A fitted model's guesses for possibly hypothetical materials (not first-principles results)

Formula & Symmetry & System & Functional & Remark & Result \\
\hline
amorphous Zn74Ba20In6 oxide & - & - & ML-r²SCAN & a learned potential made the glass & DC dielectric constant 13 \\
interface between a-MgZrO3 and InP & - & - & ML-r2SCAN with hybrid band edges & a learned potential made the glass; this method failed a lab check & electron barrier from InP into MgZrO3 2.4 eV \\
Ba6N2Sn & C2/c & - & ML-r2SCAN+rVV10 & - & predicted band gap E_g 0.0 eV \\
interface of β-Al1.25Ga0.75O3 with β-Al1.5Ga0.5O3, pseudomorphic on β-Al0.25In0.25Ga1.5O3(010) & - & - & an ML model of a dielectric-dependent hybrid+SOC & this method failed a lab check & electron barrier from β-Al1.25Ga0.75O3 into β-Al1.5Ga0.5O3 0.2 eV \\
Al2GeS5 & P6_3/mmc & - & ML-r2SCAN+rVV10 & - & ΔH_f -0.8 eV/atom \\
KLa4LiNi2O12 & C2/m & 300 K & ML-r2SCAN+U & - & κ_L (isotopically pure) 2.9 W/m-K \\
Ba2ZrO4 (001) on cubic ZrO2 (110) & - & - & ML-r2SCAN+rVV10 & this method failed a lab check & W_sep 1.5 J/m2 \\
S3SeZn4 & Pmm2 & - & ML-HSE & - & predicted band gap E_g 3.0 eV \\
KLaTe2 (0001) on Ca4Al6O13 (100) & - & - & ML-r2SCAN+rVV10 with HSE06 band edges & - & hole barrier from KLaTe2 into Ca4Al6O13 2.8 eV \\
AlAu electrode on a-ZrO2, interfacial oxygen 2 nm⁻² & - & - & ML-r²SCAN & a learned potential made the glass; this method failed a lab check & eWF 3.8 eV \\
Li2YScCO2 & R3m & Li migration by the interstitial mechanism, charge: 1, path: the easiest & ML-r2SCAN on a learned potential's paths & - & migration energy 0.3 eV \\
MgP2O6 & C2/c & Li on Mg's site & ML-HSE & further charges may be stable & (0/−) charge transition level above the VBM 1.0 eV \\
AsBi3Se2(010) slab & C2/c & - & ML-r2SCAN+rVV10 & - & E_surf 0.3 J/m2 \\
Zr2Ga–Si (111) interface, with interfacial Ca & - & - & ML-r2SCAN with HSE06 band edges & this method failed a lab check & n-type Schottky barrier height 0.3 eV \\
Ta2W6TiAl & Cmmm & - & ML-r²SCAN & - & ΔH_f -0.1 eV/atom \\
interface of NaTa0.75Sb0.25O3 with CaHf0.25Sn0.75O3, pseudomorphic on SrZrO3(001) & - & - & an ML model of a dielectric-dependent hybrid+SOC & this method failed a lab check & hole barrier from NaTa0.75Sb0.25O3 into CaHf0.25Sn0.75O3 0.5 eV \\